Estimated by a model fitted to DFT

At the surrogate HSE06 level, the Zr_Si substitutional defect with the Sn-on-Si substitution as its nearest neighbour in 4H-SiC shows a binding energy of the pair in charge state 0 of -0.08 eV.
According to estimated HSE06, an empty Hf lattice site in the first coordination shell of interstitial O in monoclinic HfO2 has a binding energy of the pair in charge state +1 of 2.09 eV.
According to surrogate HSE06, a complex of a Cl_i interstitial and a Li interstitial in wurtzite GaN [P63mc] has an energy lowering upon pairing, Cl_i(0) + Li_i(+1) → Cl_i–Li_i(+1) of 0.42 eV.
According to ML-estimated HSE06, a complex of a Cu atom at an interstitial site and a Cu_i interstitial in α-Al2O3 has a binding energy (positive if they attract) (Cu_i(-1) + Cu_i(+1) → Cu_i–Cu_i(0)) of 1.75 eV.
At the surrogate HSE06 level, the Sb_Si-Li_i pair in silicon shows a binding energy (positive if they attract) (Sb_Si(+1) + Li_i(+1) → Sb_Si–Li_i(+2)) of -0.4 eV.
According to ML-estimated HSE06, P on the N sublattice adjacent to Ca on the B sublattice in h-BN [P63/mmc] has a fixed-charge binding energy for Ca_B(+1) + P_N(+2) + h⁺ → Ca_B–P_N(+4) of 3.78 eV.